Estimates, from a fitted model

Table. ML-estimated cell parameter a [Å].
Yb4Li7Sn6 (Im-3m, cubic) 6.036
CePt3B0.86Si0.14 (P4mm, tetragonal) 4.128
Fm-3m Tl2W0.9Si0.1Cl6 10.20
I-4 Co0.0354Fe1.7346Ni0.96Ru0.27Sb 6.99
R-3c GdPt3Al7 8.57
TbCu3(OH)6F3 (P-3m1, trigonal) 7.32
Nb4SiC3 MAX phase 3.132
barium hexafluoropalladate (R-3, rhombohedral) 7.55
In4AuBr6 (P4/mnc, tetragonal) 10.27
P312 RbMnAg3C6N6 7.96
CsSn3 (I-4m2, tetragonal) 8.75
Ni0.98Ga0.02O (Fm-3m, cubic) 4.321
Tl2PtBr4 (P4/mmm, tetragonal) 7.43
Zn3In2Se6 (P3m1, trigonal) 4.171
Fm-3m Sr2CePtO6 7.39
I4/mmm SrFeAs2Ni 4.007
V2AlSb3 (P-4m2, tetragonal) 4.146
Er10OsSi3 (P63/mmc, hexagonal) 9.07
RbSrSiO3F (P-6m2, hexagonal) 5.831
P63/mmc Nb0.77Fe0.23 5.031
MgSn0.9Ge0.1F6 (R-3, rhombohedral) 5.340
HfAl2.17Zn0.83 (Pm-3m, cubic) 3.978
Fe2CuGe (F-43m, cubic) 5.727
CeFe2O4 (R-3m, rhombohedral) 4.895
EuCuSn (P63/mmc, hexagonal) 4.555
Co2Ge3O3 (R3, rhombohedral) 7.49
P4/n AgPb4BrO4 8.42
I4/mmm SmMn2Ge0.83Si1.17 4.019
Pm-3m PbMg0.2V0.8O3 4.940
AgCaF3 (Pm-3m, cubic) 4.266
R-3m RbLi6SmO6 5.520
AlCoMnFeNi (Pm-3m, cubic) 3.634